Machine-learning estimates, not calculations

ML-HSE06 gives a complex of substitutional arsenic on the germanium sublattice and a Mg_Ge substitution in rutile GeO2 a binding energy, neutral complex from neutral partners of 3.71 eV. estimated HSE06 gives a complex of tellurium substituting for oxygen and a nitrogen atom at an interstitial site in zircon-type HfSiO4 a charge-neutral pair binding energy of 0.81 eV. ML-estimated HSE06 predicts that a complex of substitutional boron on the carbon sublattice and tellurium replacing a carbon atom in 3C-SiC has a stabilization energy of the pair in B_C(0) + Te_C(+2) → B_C–Te_C(+2) of 0.48 eV. ML-estimated HSE06 predicts that the Si_La substitutional defect next to Ta substituting for La in hexagonal La2O3 [P-3m1] has a neutral complex dissociation energy of 0.61 eV. ML-estimated HSE06 predicts that a Ge_Zr substitution paired with Sr replacing a Hf atom in Hf0.5Zr0.5O2 in hafnia's polar orthorhombic form, with Hf and Zr in alternate (001) planes has a neutral-state association energy of 1.02 eV. surrogate HSE06 predicts that a nearest-neighbor pair of a Be_i interstitial and Fe substituting for Sn in litharge-type SnO has a E_B (neutral) of 0.35 eV. ML-estimated HSE06 predicts that the nearest-neighbour configuration of Cu occupying one Al site and a single Cu interstitial in α-Al2O3 has a complex binding energy, Cu_Al(0) + Cu_i(+2) → Cu_Al–Cu_i(+2) of 1.26 eV. ML-HSE06 gives arsenic on the oxygen site next to indium on the hafnium site in monoclinic HfO2 a complex binding energy, As_O(+3) + In_Hf(-1) → As_O–In_Hf(+2) of 1.43 eV. ML-estimated HSE06 gives substitutional C on the N site with one Y atom in place of a host Si atom as its nearest neighbour in β-Si3N4 a binding energy of the +1 complex of 0.86 eV. ML-HSE06 predicts that a missing O atom paired with an extra, interstitial Be atom in bixbyite In2O3 [Ia-3] has a complex binding energy, v_O(+1) + Be_i(+2) + e⁻ → v_O–Be_i(+2) of 0.09 eV. estimated HSE06 predicts that the Y-on-Ga substitution as a nearest neighbour of C substituting for N in wurtzite GaN [P63mc] has a binding energy with the Fermi level at the valence band's top of 0.85 eV. ML-HSE06 gives Be in place of one Ge atom next to P substituting for Si in zinc-blende SiGe [F-43m] (an ordered alloy) a pair binding energy (Be_Ge(-2) + P_Si(+1) → Be_Ge–P_Si(-1)) of 0.92 eV. ML-predicted HSE06 predicts that F on Se's site next to Re on W's site in bulk 2H-WSe2 has a binding energy of the pair in charge state +2 of -0.5 eV. ML-HSE06 gives a complex of Zr at a Zn site and a K interstitial in wurtzite ZnO a pair binding energy at total charge +3 of -0.94 eV. surrogate HSE06 predicts that interstitial H next to interstitial Ni in β-Ga2O3 has a E_B (neutral) of 0.26 eV. surrogate HSE06 gives the nearest-neighbour pair of a single Mg atom replacing Ti and substitutional Zr on the Ti site in anatase TiO2 a binding energy (attraction positive) for Mg_Ti(+2) + Zr_Ti(0) → Mg_Ti–Zr_Ti(+2) of 0.05 eV. surrogate HSE06 predicts that H at an interstitial site paired with a single In atom replacing Cu at nearest-neighbour distance in Cu2O [Pn-3m] has a binding energy associated with In_Cu(+1) + H_i(0) → In_Cu–H_i(+1) of 0.13 eV. estimated HSE06 gives Ti on Zn's site next to interstitial Cu in zinc-blende ZnS an energy lowering upon pairing, Ti_Zn(0) + Cu_i(0) → Ti_Zn–Cu_i(0) of 0.74 eV. ML-HSE06 gives Se on P's site next to interstitial Li in zinc-blende GaP a pair binding energy at total charge 0 of -0.15 eV. ML-estimated HSE06 gives Sb on B's site next to Sn on B's site in bulk hexagonal BN a reaction energy gain for Sb_B(0) + Sn_B(+1) → Sb_B–Sn_B(+1) of 0.27 eV. ML-estimated HSE06 gives an interstitial H atom directly beside the Sn_Cd substitutional defect in zinc-blende CdTe a defect-pair binding energy for Sn_Cd(+2) + H_i(+1) → Sn_Cd–H_i(+3) of -0.53 eV. ML-estimated HSE06 predicts that the Cu_Ga-Fe_Ga pair in zinc-blende GaAs has a binding energy (positive if they attract) (between neutral defects) of 0.19 eV. estimated HSE06 predicts that the Ag_C-Al_C pair in C [Fd-3m] has a binding energy of the +1 complex of 4.64 eV. surrogate HSE06 gives the C_O substitutional defect next to the Sn_Zr substitutional defect in monoclinic ZrO2 a binding energy of the pair in charge state -2 of 0.89 eV. ML-estimated HSE06 predicts that a complex of In at a site normally held by Zn and Sr on the Zn sublattice at nearest-neighbour separation in zinc-blende ZnSe [F-43m] has a binding energy (attraction positive) for In_Zn(+1) + Sr_Zn(0) → In_Zn–Sr_Zn(+1) of 0.02 eV. ML-predicted HSE06 predicts that gallium replacing a molybdenum atom next to a manganese interstitial in bulk 2H-MoS2 has a binding energy (positive if they attract) (Ga_Mo(-2) + Mn_i(+2) → Ga_Mo–Mn_i(0)) of 2.28 eV. ML-HSE06 gives niobium substituting for gallium paired with tin at a gallium site in CuAu-I ordered InGaAs2 [P-4m2] (an ordered alloy) a charge-neutral pair binding energy of 0.07 eV. surrogate HSE06 gives interstitial Ni directly beside one C atom in an interstitial position in rhombohedral LaAlO3 [R-3c] a binding energy, neutral complex from neutral partners of 1.05 eV. ML-predicted HSE06 predicts that Ge on Si's site next to P on Si's site in alpha-quartz SiO2 [P3221] has a neutral complex dissociation energy of 0.66 eV. ML-estimated HSE06 gives the Ta_Sn substitutional defect in the first coordination shell of Ni at an interstitial site in rutile SnO2 a binding energy for E_F pinned at the conduction band's bottom of 0.17 eV. ML-HSE06 predicts that the Zr_Be-F_i complex in wurtzite BeO has a binding energy of the neutral pair of 5.83 eV. surrogate HSE06 gives the V_Zn-V_Zn complex in ZnTe [F-43m] a binding energy (positive if they attract) (between neutral defects) of 0.98 eV.